Surrogate-model predictions (not calculations)

Q: What does ML-r2SCAN+rVV10 with HSE06 band edges give for monolayer SnS2 on Ti2CCl2 (remark: this method failed a lab check)?
A: The n-type Schottky barrier height is 0.3 eV.